Surrogate-model predictions

AlN, (N_i–Al_i) defect complex
functional: ML-estimated HSE06
remark: shallow levels aren't counted
(+2/+3) triple donor level above the valence band: 0.04 eV

cubic O3Y2, (Cu_i–Zn_Y) defect complex
functional: ML-estimated HSE06
binding energy ((Zn_Y-Cu_i)′′ from Zn_Y′ + Cu_i′, energy released on pairing): 0.97 eV